Q: What does an ML model of the study of a defect (r2SCAN, against HSE06's band edges) give for an interstitial Al atom in Y3InO6 in R-3, No. 148 (remark: further charges may be stable)?
A: The mid-gap defect formation energy in the most favourable chemical-potential limit is 2.8 eV.

Q: What does an ML model of the study of a defect (r2SCAN+rVV10, against HSE06's band edges, with one trapped carrier's self-interaction removed) give for P on S's site in BeS in P63mc (remark: further charges may be stable)?
A: The mid-gap defect formation energy in the most favourable chemical-potential limit is 0.6 eV.

Task: estimate the ML model of the study of a defect (r2SCAN, against HSE06's band edges) result for an interstitial H atom in LiBeSnPN4 in I-4, No. 82 (remark: further charges may be stable).
Answer: mid-gap defect formation energy in the most favourable chemical-potential limit 1.2 eV

Task: estimate the ML-r2SCAN with HSE06 band edges result for P on Ga's site in Ga7BN8 in Cm (in the growth that favours it most) (remark: further charges may be stable).
Answer: defect formation energy at mid-gap 1.3 eV

Task: estimate the ML-r2SCAN with HSE06 band edges result for Si substituting for Ga in Ag2GaBSe4 in I-4, No. 82 (in the growth that favours it most) (remark: further charges may be stable).
Answer: defect formation energy at mid-gap 0.9 eV

Q: What does an ML model of the study of a defect (r2SCAN, against HSE06's band edges) give for interstitial H in MoGeSi in P21 (remark: further charges may be stable)?
A: The mid-gap defect formation energy in the most favourable chemical-potential limit is 2.1 eV.

Q: What does ML-r2SCAN with HSE06 band edges give for Ba vacancy in BaY2O4 in Pm (in the growth that favours it most) (remark: further charges may be stable)?
A: The defect formation energy at mid-gap is 0.2 eV.

Q: What does ML-r2SCAN with HSE06 band edges give for interstitial Sc in Sc2W3O12 in Pbcn (in the growth that favours it most) (remark: further charges may be stable)?
A: The defect formation energy at mid-gap is 1.2 eV.

Task: estimate the ML model of the study of a defect (r2SCAN+rVV10, against HSE06's band edges) result for P on Se's site in Mg3CdSe4 in P-43m (remark: further charges may be stable).
Answer: mid-gap defect formation energy in the most favourable chemical-potential limit 1.5 eV

Task: estimate the ML-r2SCAN with HSE06 band edges result for a Po self-interstitial in Sc2Po3 in C2/m, No. 12 (in the growth that favours it most) (remark: further charges may be stable).
Answer: defect formation energy at mid-gap 2.1 eV

Q: What does ML-r2SCAN with HSE06 band edges give for Ti substituting for Ta in Ta2O5 in Cm, No. 8 (in the growth that favours it most) (remark: further charges may be stable)?
A: The defect formation energy at mid-gap is 0.5 eV.

Task: estimate the ML-r2SCAN with HSE06 band edges result for Cu substituting for Ti in pseudobrookite Fe2TiO5 (in the growth that favours it most) (remark: further charges may be stable).
Answer: defect formation energy at mid-gap 1.5 eV

Q: What does ML-r2SCAN with HSE06 band edges give for N substituting for P in Au3SnP7 in P2_1/m, No. 11 (in the growth that favours it most) (remark: further charges may be stable)?
A: The defect formation energy at mid-gap is 2.0 eV.

Q: What does an ML model of the study of a defect (r2SCAN+rVV10, against HSE06's band edges, with one trapped carrier's self-interaction removed) give for Nb substituting for Si in Fe2SiO4 in I-42d, No. 122 (remark: further charges may be stable)?
A: The mid-gap defect formation energy in the most favourable chemical-potential limit is 2.0 eV.

Q: What does ML-r2SCAN with HSE06 band edges give for interstitial S in S2O5F2 in P-421c (in the growth that favours it most) (remark: further charges may be stable)?
A: The defect formation energy at mid-gap is 3.5 eV.

Q: What does an ML model of the study of a defect (r2SCAN+rVV10, against HSE06's band edges) give for an interstitial Pt atom in Ag2HgGeTe2S2 in C2, No. 5 (remark: further charges may be stable)?
A: The mid-gap defect formation energy in the most favourable chemical-potential limit is 1.9 eV.

Task: estimate the ML-r2SCAN with HSE06 band edges result for Pd substituting for Ca in Ca3BiN in Pm-3m, No. 221 (in the growth that favours it most) (remark: further charges may be stable).
Answer: defect formation energy at mid-gap 2.2 eV

Q: What does ML-r2SCAN with HSE06 band edges give for N substituting for O in Sr2GeO4 in Fd-3m, No. 227 (in the growth that favours it most) (remark: further charges may be stable)?
A: The defect formation energy at mid-gap is 2.7 eV.

Task: estimate the ML-r2SCAN with HSE06 band edges result for a Te monovacancy in KRhTeO6 in P312, No. 149 (in the growth that favours it most) (remark: further charges may be stable).
Answer: defect formation energy at mid-gap 5.1 eV

Q: What does an ML model of the study of a defect (r2SCAN, against HSE06's band edges) give for Co substituting for As in Ga7AlAs8 in F-43m, No. 216 (remark: further charges may be stable)?
A: The mid-gap defect formation energy in the most favourable chemical-potential limit is 2.0 eV.

Task: estimate the ML-r2SCAN with HSE06 band edges result for a H monovacancy in C7H7ClCoN2O4 in C2/c, No. 15 (in the growth that favours it most) (remark: further charges may be stable).
Answer: defect formation energy at mid-gap 1.6 eV

Task: estimate the ML-r2SCAN+rVV10 with HSE06 band edges result for an interstitial H atom in AgZnInSe3 in Cm, No. 8 (in the growth that favours it most) (remark: further charges may be stable).
Answer: defect formation energy at mid-gap 1.3 eV

Q: What does ML-r2SCAN with HSE06 band edges give for an interstitial H atom in HfO2 in P2_1/c, No. 14 (in the growth that favours it most) (remark: further charges may be stable)?
A: The defect formation energy at mid-gap is 1.1 eV.

Task: estimate the ML model of the study of a defect (r2SCAN, against HSE06's band edges, with one trapped carrier's self-interaction removed) result for As substituting for Se in Cd2MgSe3 in Cc, No. 9 (remark: further charges may be stable).
Answer: mid-gap defect formation energy in the most favourable chemical-potential limit 1.1 eV

Task: estimate the ML-r2SCAN with HSE06 band edges result for Be on P's site in IrP2 in P21/c (in the growth that favours it most) (remark: further charges may be stable).
Answer: defect formation energy at mid-gap 1.2 eV

Task: estimate the ML-r2SCAN+rVV10 with HSE06 band edges result for an interstitial H atom in ZnAs2O4 in P2_1/c, No. 14 (in the growth that favours it most) (remark: further charges may be stable).
Answer: defect formation energy at mid-gap 1.1 eV

Task: estimate the ML-r2SCAN with HSE06 band edges result for Cl on O's site in BaZnO2 in P3121 (in the growth that favours it most) (remark: further charges may be stable).
Answer: defect formation energy at mid-gap 1.1 eV

Task: estimate the ML-r2SCAN with HSE06 band edges result for Cl on O's site in Pb3SnO5 in P21 (in the growth that favours it most) (remark: further charges may be stable).
Answer: defect formation energy at mid-gap 0.8 eV

Q: What does ML-r2SCAN with HSE06 band edges give for N substituting for O in YBO2Se in Cmc2_1, No. 36 (in the growth that favours it most) (remark: further charges may be stable)?
A: The defect formation energy at mid-gap is 0.7 eV.

Task: estimate the ML-r2SCAN with HSE06 band edges result for N substituting for O in Bi2Ti4O11 in C2/c, No. 15 (in the growth that favours it most) (remark: further charges may be stable).
Answer: defect formation energy at mid-gap 2.8 eV

Task: estimate the ML-r2SCAN with HSE06 band edges result for a P monovacancy in MgIn4P4Te in P1, No. 1 (in the growth that favours it most) (remark: further charges may be stable).
Answer: defect formation energy at mid-gap 1.7 eV

Task: estimate the ML-r2SCAN+rVV10 with HSE06 band edges result for a Sb monovacancy in Zr2FeNiSb2 in R3m, No. 160 (in the growth that favours it most) (remark: further charges may be stable).
Answer: defect formation energy at mid-gap 4.3 eV